compound; space group; method; Drude plasma frequency [eV]
Pt6Zn5Ga; Immm; ML-r²SCAN; 7.09